compound	symmetry	case	functional	remark	result
Ga<sub>2</sub>Al<sub>3</sub>Y<sub>10</sub>La<sub>8</sub>Sb<sub>4</sub>	P2/m	-	ML-r2SCAN	-	reflectance (550 nm) 47.3 %
C<sub>4</sub>H<sub>14</sub>I<sub>6</sub>N<sub>2</sub>Pb	P2<sub>1</sub>/c	-	ML-r2SCAN+rVV10 shifted to the HSE06 gap	-	efficiency of an ideal solar cell 0.5 μm thick by direct absorption 9.0 %
Hf<sub>5</sub>Ge<sub>4</sub>	P6<sub>3</sub>/mcm	-	ML-r2SCAN	-	lowest plasmon 18.6 eV
OsTe<sub>2</sub>	Pnnm	fluorine incorporated on the tellurium sublattice (FTe), in the growth that favours it most	ML-r2SCAN with HSE06 band edges	further charges may be stable	formation energy with Fermi level at valence band top (charge +1) 2.87 eV